Surrogate-model predictions

ML-DFT (r2SCAN) gives Mg15ZnO16 [P4/mmm] (at 300 K) a thermal-conductivity-weighted median phonon group velocity of 5.86 km/s.
ML-r2SCAN+U predicts that strontium cerium oxide (SrCe2O4) [P-1] (calculated at 300 K) has a thermal-conductivity-weighted median phonon group velocity of 2.59 km/s.
ML-DFT (r2SCAN) predicts that La2PN [P2/c] (at 300 K) has a thermal-conductivity-weighted median phonon group velocity of 2.30 km/s.
ML-r2SCAN+rVV10 predicts that magnesium indium sulfide (Mg2In2S5) [P-3m1] (calculated at 300 K) has a thermal-conductivity-weighted median phonon group velocity of 2.33 km/s.
ML-DFT (r2SCAN) gives LaScSi2O7 [C2] (calculated at 300 K) a thermal-conductivity-weighted median phonon group velocity of 3.29 km/s.
ML-DFT (r2SCAN) gives Co8Hg3Rh4O21 [P-421m] (at 300 K) a thermal-conductivity-weighted median phonon group velocity of 2.43 km/s.
ML-r2SCAN+rVV10 gives rubidium yttrium copper selenide (RbY2CuSe4) [Cmcm] (calculated at 300 K) a thermal-conductivity-weighted median phonon group velocity of 2.01 km/s.
ML-DFT (r2SCAN) predicts that Sr6CaZr(BO3)6 [R-3] (at 300 K) has a thermal-conductivity-weighted median phonon group velocity of 2.73 km/s.
ML-DFT (r2SCAN) predicts that B2Ti2O7 [C2/m] (calculated at 300 K) has a thermal-conductivity-weighted median phonon group velocity of 4.37 km/s.
ML-r2SCAN+rVV10 predicts that Rb6IrPd3Br14Cl2 [I4/mmm] (calculated at 300 K) has a thermal-conductivity-weighted median phonon group velocity of 1.23 km/s.
ML-DFT (r2SCAN) predicts that BaTiOCl4 [Pbcm] (calculated at 300 K) has a thermal-conductivity-weighted median phonon group velocity of 2.07 km/s.
ML-DFT (r2SCAN) gives Zn3GaCr8S16 [R3m] (at 300 K) a thermal-conductivity-weighted median phonon group velocity of 3.22 km/s.
ML-r2SCAN+rVV10 predicts that AgCuCdGeTe4 [I-4] (at 300 K) has a thermal-conductivity-weighted median phonon group velocity of 1.59 km/s.
ML-r2SCAN+U predicts that nickel gallium tin oxide (NiGa2SnO6) [R3] (calculated at 300 K) has a thermal-conductivity-weighted median phonon group velocity of 3.68 km/s.
ML-r2SCAN+rVV10 gives barium sulfide (Ba2S3) [Cmc21] (calculated at 300 K) a thermal-conductivity-weighted median phonon group velocity of 1.77 km/s.
ML-DFT (r2SCAN) predicts that BeCdSi2Se3 [R-3] (calculated at 300 K) has a thermal-conductivity-weighted median phonon group velocity of 2.16 km/s.
ML-r2SCAN+rVV10 predicts that Tl2GeAs2S6 [P-3] (calculated at 300 K) has a thermal-conductivity-weighted median phonon group velocity of 1.52 km/s.
ML-DFT (r2SCAN) gives Mg2MoO4(SO3) [P21] (at 300 K) a thermal-conductivity-weighted median phonon group velocity of 2.71 km/s.
ML-DFT (r2SCAN) predicts that tephroite (Mn2SiO4) (calculated at 300 K) has a thermal-conductivity-weighted median phonon group velocity of 3.30 km/s.
ML-r2SCAN+U predicts that cadmium gold oxide (CdAu2O4) [I41/amd] (calculated at 300 K) has a thermal-conductivity-weighted median phonon group velocity of 2.20 km/s.
ML-r2SCAN+rVV10 predicts that InAlGeTe4 [I-4] (calculated at 300 K) has a thermal-conductivity-weighted median phonon group velocity of 1.34 km/s.
ML-r2SCAN+rVV10 gives MgSn2Hg2Sb4P2 [P1] (calculated at 300 K) a thermal-conductivity-weighted median phonon group velocity of 1.37 km/s.
ML-r2SCAN+U gives Ce3O4Br [Cmcm] (calculated at 300 K) a thermal-conductivity-weighted median phonon group velocity of 2.16 km/s.
ML-DFT (r2SCAN) gives magnesium beryllium sulfide (Mg3BeS4) [P-43m] (calculated at 300 K) a thermal-conductivity-weighted median phonon group velocity of 3.55 km/s.
ML-r2SCAN+rVV10 gives ScAl3In2B2S12 [P42/mmc] (calculated at 300 K) a thermal-conductivity-weighted median phonon group velocity of 2.85 km/s.
ML-r2SCAN+rVV10 gives BiSbO3 [R-3] (at 300 K) a thermal-conductivity-weighted median phonon group velocity of 1.90 km/s.
ML-DFT (r2SCAN) predicts that Li2IrF6 [P42/mnm] (at 300 K) has a thermal-conductivity-weighted median phonon group velocity of 2.21 km/s.
ML-DFT (r2SCAN) gives Y3SbO6 [R-3] (calculated at 300 K) a thermal-conductivity-weighted median phonon group velocity of 2.89 km/s.
ML-r2SCAN+U gives CoGe(YO3)2 [R-3] (at 300 K) a thermal-conductivity-weighted median phonon group velocity of 3.29 km/s.
ML-DFT (r2SCAN) predicts that Nowotny–Juza LiZnN (calculated at 300 K) has a thermal-conductivity-weighted median phonon group velocity of 3.95 km/s.
ML-r2SCAN+rVV10 predicts that TaNb3I12O4 [P-421m] (calculated at 300 K) has a thermal-conductivity-weighted median phonon group velocity of 1.75 km/s.
ML-DFT (r2SCAN) gives SrZnS2 [Pnma] (at 300 K) a thermal-conductivity-weighted median phonon group velocity of 2.15 km/s.